1. ZnIn₂Te₄(100)/cubic CdSe(110) heterojunction: ML-r2SCAN+rVV10 with HSE06 band edges valence offset (film less substrate) 0.43 eV
2. R-3m BaTiF6(01-12) on Pna21 ZnSiN2(010): ML-r2SCAN+rVV10 with HSE06 band edges valence offset (film less substrate) -3.87 eV
3. Na₂Te(110)/SnO₂(100) heterojunction: ML-r2SCAN+rVV10 with HSE06 band edges valence offset (film less substrate) 2.22 eV
4. TiS₃(10-1)/BeTe(110) heterojunction: ML-r2SCAN+rVV10 with HSE06 band edges valence offset (film less substrate) -0.30 eV
5. P3121 Se(10-10) on Fm-3m Ba2MgWO6(110), fit 2: ML-r2SCAN+rVV10 with HSE06 band edges valence offset (film less substrate) 1.84 eV
6. InN(10-10)/rhombohedral BaTiO₃(11-20) heterojunction: ML-r2SCAN+rVV10 with HSE06 band edges valence offset (film less substrate) 1.94 eV
7. Cu₂HgSiSe₄(110)/ferroelectric orthorhombic HfO₂(100) heterojunction: ML-r2SCAN+rVV10 with HSE06 band edges valence offset (film less substrate) 3.26 eV
8. KF(100)/CuInSe₂(110) heterojunction: ML-r2SCAN+rVV10 with HSE06 band edges valence offset (film less substrate) -4.16 eV
9. P63mc BeO(11-20) on R-3m MgCN2(11-20): ML-r2SCAN+rVV10 with HSE06 band edges valence offset (film less substrate) -2.05 eV
10. NaRhO₂(10-14)/InGaO₃(11-20) heterojunction: ML-r2SCAN+rVV10 with HSE06 band edges valence offset (film less substrate) 1.56 eV
11. InGaP₂(100) [zincblende (110)]/trigonal GeO₂(10-10) heterojunction: ML-r2SCAN+rVV10 with HSE06 band edges valence offset (film less substrate) 3.04 eV
12. RbAgO(100)/SrS(100) heterojunction: ML-r2SCAN+rVV10 with HSE06 band edges valence offset (film less substrate) -0.39 eV